Rough figures, taken from calculations and perturbed at random

We ran approximate HSE06 on As on Si's site next to O on C's site in 4H-SiC (space group P63mc) and found that its binding energy (positive if they attract) (As_Si(+1) + O_C(+2) → As_Si–O_C(+3)) is -1.41 eV.